# ML estimates for possibly hypothetical materials (not calculations)

[ML-r2SCAN meta-GGA] V (space group Im-3m), dilute Ge solute: enthalpy of solution from the pure element = -1.35 eV
[ML-r2SCAN meta-GGA] copper containing dissolved tellurium at 500 kelvin: grain boundary segregation free energy = -0.96 eV
[ML-HSE06 hybrid DFT] PtInO3F (space group P-1): optical dielectric constant = 4.67
[ML-r2SCAN with HSE06 band edges] film of Sr5Si3 on Ge(100) (remark: this method failed a lab check): electron barrier height = 0.47 eV
[ML-r2SCAN+rVV10] CdLi6Ge3Te2Se4S4 (space group P1) (remark: without LO-TO splitting): maximum zone-center phonon frequency (no LO-TO splitting) = 421 cm^-1
[ML-r2SCAN meta-GGA] RhCdCl5 (space group P21), (10-1) surface: ionization potential (IP) = 7.25 eV
[ML-r2SCAN+rVV10] amorphous Sb55As6Se39 (remark: a learned potential made the glass): volumetric mass density = 5.59 g/cm3
[an ML model of a dielectric-dependent hybrid + spin-orbit coupling] β-(InxGa1−x)2O3 (x = 0.25)/β-AlInxGa1−xO3 (x = 0.25) heterojunction on β-Al1.25In0.5Ga0.25O3(001) (remark: this method failed a lab check): conduction-band edge of β-AlIn0.25Ga0.75O3 above that of β-In0.5Ga1.5O3 = 0.84 eV
[ML-r2SCAN meta-GGA] NiZn2Ta2O8 (space group C2/c): effective mass of electrons = 3.1 mₑ
[ML-r2SCAN meta-GGA] Rh3Ni3ThTbLa2 (space group Cm), (111) surface: work function = 3.01 eV
[ML-r2SCAN+U] Mn7Sr24GeO40 (space group I-4m2): formation energy = -2.77 eV atom⁻¹
[an ML model of a learned potential] amorphous S51Sc39Y10 oxynitride with 36% N: volumetric mass density = 3.79 g/cm3